Predictions of a model fitted to DFT for real and hypothetical materials.

| Compound | Symmetry | Theory | Vibrational Helmholtz free energy at 600 K [meV atom⁻¹] |
|---|---|---|---|
| C4H4CuBr4O6 | Pmna | ML-r²SCAN+rVV10 | 19 |
| Ca6ZnMo3Pb2O18 | Pm | ML-r²SCAN | -70 |
| F$_6$Rb$_2$Tc | P$\bar{3}$m1 | ML-r²SCAN | -133 |
| CrF$_{11}$NaZr$_2$ | C2/m | ML-r²SCAN+U | -98 |
| GaMo$_2$O$_{10}$ | P$\bar{1}$ | ML-r²SCAN+rVV10 | -52 |
| Bi$_2$Br$_7$K | P$\bar{1}$ | ML-r²SCAN+rVV10 | -274 |
| LaOSbZn | P4/nmm | ML-r²SCAN | -168 |
| La$_3$Lu$_3$O$_{13}$Th$_2$ | P2$_1$/c | ML-r²SCAN | -89 |
| Pd$_3$TaV$_2$ | P4mm | ML-r²SCAN | -158 |
| Bi$_2$O$_2$S$_3$Sr$_2$ | C2/m | ML-r²SCAN | -156 |
| CaLa$_2$O$_6$V | P2$_1$/c | ML-r²SCAN+U | -70 |
| ZrNi2P2 | I4/mmm | ML-r²SCAN | -113 |
| Mn2AlCr3S8 | P-6m2 | ML-r²SCAN | -94 |
| Ba$_2$CeO$_6$Sb | C2/m | ML-r²SCAN+U | -101 |
| Mg2Ga2B2SeO8 | P-1 | ML-r²SCAN | -5 |
| Pb2TiS4 | Pnma | ML-r²SCAN+rVV10 | -187 |
| Fe$_7$IrLa$_{16}$Ta$_{16}$ | P4/mmm | ML-r²SCAN | -217 |
| OsGaAl | P4/nmm | ML-r²SCAN | -112 |
| Cl$_6$MgTc | R$\bar{3}$ | ML-r²SCAN+U | -138 |
| NaS$_4$SiYb | P2$_1$ | ML-r²SCAN | -135 |
| CaLa2O4 | Pnma | ML-r²SCAN | -103 |
| F$_5$MnNPb$_2$ | P2$_1$/c | ML-r²SCAN | -137 |
| F$_4$GeNi | Pmn2$_1$ | ML-r²SCAN+U | -101 |
| Ba4TaH6NO12 | P2/c | ML-r²SCAN | 2 |